These calculated values have been blurred a little, so none is exact

approximate r2SCAN gives interstitially diffusing Zr carrying total charge 0 in BAs (zinc-blende) a migration enthalpy (in all three dimensions) of 2.3 eV.